Machine-learning estimates, not calculations

Within surrogate HSE06 hybrid DFT, interstitial vanadium next to interstitial Ni in magnesium monoxide (remark: shallow levels aren't counted) is found to have a (5+/4+) thermodynamic transition level above the valence band edge of 1.4 eV.
La on Hf's site next to Si on O's site in monoclinic HfO2 was studied in ML-estimated HSE06 (remark: shallow levels aren't counted), where its +3/+1 charge-state transition energy above the VBM equals 2.87 eV.